Estimated by a model fitted to DFT

Fm-3m Mg2Si(111) on R-3m Bi2Te3(0001) by surrogate r2SCAN+rVV10 → ideal work of separation 0.66 J m-2
P42/n Hf3Ge(100) on Fm-3m Pd(100) by surrogate r2SCAN+rVV10 → ideal work of separation 5.15 J m-2